## Ir with Fe in solid solution (800 K)
ML-DFT-r2SCAN results
grain boundary segregation free energy: -0.15 eV

## As in Ti at 850 K
ML-DFT-r2SCAN results
grain boundary segregation free energy: -0.45 eV

## Ir with Zn in solid solution (550 K)
ML-DFT-r2SCAN results
grain boundary segregation free energy: -0.32 eV

## Pd in Al at 550 K
ML-DFT-r2SCAN results
grain boundary segregation free energy: -0.38 eV

## Mo with Ba in solid solution (700 K)
ML-DFT-r2SCAN results
grain boundary segregation free energy: -2.53 eV

## V in W at 600 K
ML-DFT-r2SCAN results
grain boundary segregation free energy: -0.18 eV

## Sr in Pt at 850 K
ML-DFT-r2SCAN results
grain boundary segregation free energy: -1.45 eV

## Cu with Br in solid solution (500 K)
ML-DFT-r2SCAN results
grain boundary segregation free energy: -1.15 eV

## W with O in solid solution (400 K)
ML-DFT-r2SCAN results
grain boundary segregation free energy: -3.13 eV

## Cu with Tc in solid solution (600 K)
ML-DFT-r2SCAN results
grain boundary segregation free energy: -0.30 eV

## Rh with Co in solid solution (700 K)
ML-DFT-r2SCAN results
grain boundary segregation free energy: -0.18 eV

## Zr in Al at 800 K
ML-DFT-r2SCAN results
grain boundary segregation free energy: -0.43 eV